Estimated by a model fitted to DFT

Crystal	Space group	Case	Theory	Remark	Charge transition level (+1/0) below the conduction band minimum [eV]
HfZrO4	Pc	Al_Hf-Sr_Zr pair, an ordered alloy	ML-HSE06	shallow levels aren't counted	4.86